Machine-learning estimates, not calculations

With ML-estimated DFT-HSE06, we obtain for the O$_{Si}$-O$_{i}$ associate in alpha-quartz SiO$_2$ an E$_{bind}$ (O$_{Si}^{•}$ + O$_{i}^{•}$ ⇌ (O$_{Si}$–O$_{i}$)$^{••}$, isolated defects minus complex) of 1.95 eV.
With surrogate DFT-HSE06, we obtain for the Se$_{N}$-H$_{i}$ associate in AlN an E$_{bind}$ (Fermi energy at the valence band edge, isolated defects minus complex) of -0.39 eV.
Calculations on Si on Zr's site next to interstitial Li in monoclinic ZrO2 (P21/c) with ML-DFT-HSE06 yield an E$_{bind}$ (Fermi level at the host's own trapped hole's level, isolated defects minus complex) of 0.22 eV.
With surrogate DFT-HSE06, we obtain for the Al$_{Si}$-Sb$_{Si}$ associate in 4H-SiC an E$_{bind}$ (neutral pair from neutral constituents, isolated defects minus complex) of 3.39 eV.
With ML-DFT-HSE06, we obtain for interstitial Be next to interstitial N in diamond cubic Si (Fd-3m) an E$_{bind}$ (Be$_{i}^{×}$ + N$_{i}^{•}$ ⇌ (Be$_{i}$–N$_{i}$)$^{•}$, isolated defects minus complex) of 2.39 eV.
Calculations on Cu on Al's site next to Si on O's site in α-Al2O3 (R-3c) with ML-predicted DFT-HSE06 yield an E$_{bind}$ (Cu$_{Al}$′′ + Si$_{O}$′ ⇌ (Cu$_{Al}$–Si$_{O}$)′′′, isolated defects minus complex) of 0.07 eV.
With surrogate DFT-HSE06, we obtain for interstitial Ge next to interstitial Ge in zinc-blende SiGe (F-43m) (an ordered alloy) an E$_{bind}$ (Ge$_{i}^{•}$ + Ge$_{i}^{•}$ ⇌ (Ge$_{i}$–Ge$_{i}$)$^{••}$, isolated defects minus complex) of 1.02 eV.
Calculations on P on Hf's site next to interstitial O in monoclinic HfO2 (P21/c) with ML-DFT-HSE06 yield an E$_{bind}$ (neutral pair from neutral constituents, isolated defects minus complex) of 2.27 eV.